# Values estimated by a neural network for possibly hypothetical materials (not first-principles results)

crystal; symmetry; case; theory; remark; result
O6PSrV; P21/c; at 300 kelvin; ML-r²SCAN; -; anharmonic phonon linewidth as a percentage of phonon frequency (weighted by heat capacity) 2.35
AsSi2V5; I4/mcm; -; ML-r²SCAN; -; real part of the dielectric function at 633 nm 0.4
Ga6Rh6Sc; Immm; -; ML-r²SCAN; -; ħω_p (max) 5.96 eV
Ba7SrSc4Al4O20; P-1; -; ML-r2SCAN + SOC; -; SOC-induced conduction-band spin splitting 0.0 meV
Cu3Au (111)/Al2SiO5 (001) interface; -; -; ML-r2SCAN+rVV10; this method failed a lab check; contact angle θ 120 degrees
BeO (10-10) (P63mc) covered by ZnS (110) (F-43m), fit 2; -; -; ML-r2SCAN+rVV10; -; shortest nearest-neighbor distance across the interface 2.15 Å
BaAgSb (10-10) (P63/mmc) covered by Gd2BiO2 (001) (I4/mmm); -; -; ML-r2SCAN+rVV10; -; interfacial dipole energy 0.61 eV
FInO; Pmmn; -; ML-r2SCAN+rVV10 and r2SCAN; -; Fröhlich coupling constant α for holes 4.9